Within ML-r2SCAN+rVV10, Fm-3m ScN(100) on Pnma CaSnO3(100) (remark: this method failed a lab check) is found to have a work of separation of 1.35 J/m².
Within an ML model of a dielectric-dependent hybrid + SOC, β-Al1.25Ga0.75O3/β-Al1.5In0.25Ga0.25O3 on β-AlIn0.25Ga0.75O3(001) (remark: this method failed a lab check) is found to have a hole barrier from the first layer into the second of 0.08 eV.
Si–As–S glass (14 at.% Si, 37 at.% As and 49 at.% S) was studied in ML-r2SCAN+D3 (remark: a learned potential made the glass), where its predicted gap without tail states equals 2.10 eV.
amorphous Co86Bi8Zn6 oxide was studied in ML-r2SCAN+rVV10 (remark: a learned potential made the glass), where its formation energy equals -1.54 eV/atom.
Within ML-r2SCAN+rVV10 with HSE06 band edges, a F-43m GaSb (110)/Pm-3m SrTiO3 (110) junction is found to have a valence offset (film less substrate) of 3.19 eV.
Within ML-r2SCAN+rVV10, TaYSrOx glass (Ta:Y:Sr = 71:19:10) (remark: a learned potential made the glass) is found to have a Young's modulus of 90 GPa.
monoclinic LiMgGeSi2N5 (P21, no. 4) was studied in ML-r²SCAN, where its shear modulus equals 107 GPa.
Within ML-r2SCAN+rVV10, the (010) surface of Ho2Sc (Cmcm) is found to have a work function of 3.28 eV.
Within ML-HSE, the (10-10) surface of BaI2MgV2O8 (P-3) (from the bulk band edges) is found to have an ionization potential of 7.12 eV.
Within ML-HSE, the (100) surface plane of monoclinic CsLaGeS4 (P21/m, no. 11) (from the bulk band edges) is found to have an ionization potential of 4.97 eV.
Within ML-r²SCAN, CaB4 (Pnma) is found to have a bulk modulus of 152 GPa.
the interface between Pt3Ca and ZrO2, with 2 interfacial O atoms per nm² was studied in ML-r²SCAN (remark: a learned potential made the glass; this method failed a lab check), where its effective work function equals 4.51 eV.
triclinic K4B5HClF8 (P-1, no. 2) was studied in ML-HSE, where its predicted band gap equals 4.71 eV.
P-31m SrSb2O6 (10-11) on P63/mmc BN (0001) was studied in ML-r2SCAN+rVV10 (remark: this method failed a lab check), where its work of separation equals 0.34 J/m².
Within ML-r2SCAN+rVV10 with HSE06 band edges, the IrTe2/single-layer HfSe2 contact (remark: this method failed a lab check) is found to have an electron barrier of 0.30 eV.
Within ML-r²SCAN, tetragonal Sr8Ce8S15O5 (P4/mmm, no. 123) is found to have a predicted band gap of 0.04 eV.
Ta5Mo4Cr (P4/mmm) was studied in ML-r²SCAN, where its plasma frequency equals 6.42 eV.
Within ML-r2SCAN+rVV10 with HSE06 band edges, a Pnma YAlO3 (100)/I41/amd ZrSiO4 (110) junction is found to have a valence offset (film less substrate) of 0.26 eV.
monolayer MoS2 on VS2 was studied in ML-r2SCAN+rVV10 with HSE06 band edges (remark: this method failed a lab check), where its electron barrier equals 1.34 eV.
Within ML-r2SCAN+rVV10, Ti-Y-Al-O-N glass (cation ratio Ti:Y:Al = 54:24:22, N/(N+O) = 0.55) (remark: a learned potential made the glass) is found to have a formation energy of -2.41 eV/atom.
Within ML-r²SCAN, Si-B-O-N glass (cation ratio Si:B = 56:44, N/(N+O) = 0.38) (remark: a learned potential made the glass) is found to have a static dielectric constant of 4.73.
tetragonal DyTi2Ir2 (I4/mmm, no. 139) was studied in ML-r²SCAN, where its plasma frequency equals 3.47 eV.
amorphous Hf0.8Ba0.2O1.8 on monolayer MoS2 was studied in ML-r2SCAN with hybrid band edges (remark: a learned potential made the glass; this method failed a lab check), where its electron barrier equals 3.10 eV.
monoclinic CsInMo2O8 (P2/c, no. 13) was studied in ML-r²SCAN, where its electronic permittivity equals 3.59.